| Crystal | Space group | Case | Method | Remark | Result |
|---|---|---|---|---|---|
| NiSi₂(110)/monolayer α-In₂Se₃ (tetrahedral In down) contact | - | - | ML-r2SCAN+rVV10 | - | ideal work of separation (unrelaxed) 0.3 J m-2 |
| ScPt on InAlP2(001) | - | - | ML-r²SCAN | - | areal energy density of the interface 0.1 J m-2 |
| P63/mmc Ta2GaC(0001) on Fm-3m Mg2Si(111) | - | - | ML-r2SCAN+rVV10 with HSE06 band edges | this method failed a lab check | barrier height Φ_Bn -0.2 eV |
| yttrium in palladium at 700 K | - | - | ML-r²SCAN | - | free energy change per solute atom on segregation from the bulk to grain boundaries -0.4 eV |
| Mg₃P₂(100) [Ia3̄] grown on PtF₄(100) [Fdd2] | - | - | ML-r2SCAN+rVV10 with HSE06 band edges | - | VBO (film relative to the substrate) 1.3 eV |
| ZnGa₂O₄(111) [Fd3̄m] grown on Ga₂O₃(100) [C2/m], fit 2 | - | - | ML-r2SCAN+rVV10 with HSE06 band edges | - | VBO (film relative to the substrate) 1.1 eV |
| Hf4NiCu | Cmmm | (001) surface | ML-r2SCAN+rVV10 | - | surface energy σ 2.2 J m-2 |
| As(011̄2)/monolayer BiOBr contact | - | - | ML-r2SCAN+rVV10 | - | ideal work of separation (unrelaxed) 0.3 J m-2 |